# Predictions of a model fitted to DFT for possibly hypothetical materials (not simulated directly)

According to ML-r2SCAN with hybrid band edges, amorphous Si0.7Sc0.3O1.59N0.18 on monolayer MoSe2 (remark: a learned potential made the glass; this method failed a lab check) has an electron tunneling barrier of 2.22 eV.

According to ML-r²SCAN, a neutral W vacancy in Ta2MoWN4 (P3m1) (W-rich) has an energy of formation of 0.59 eV.

At the ML-r2SCAN+rVV10 level, P6/mmm NbAu2(11-20) on Fm-3m TaN(100) (remark: this method failed a lab check) shows a work of interfacial separation of 2.94 J/m^2.

At the ML-r²SCAN level, a Rh₃Se₈/diamond(001) Schottky junction shows an interface energy of 4.37 J/m^2.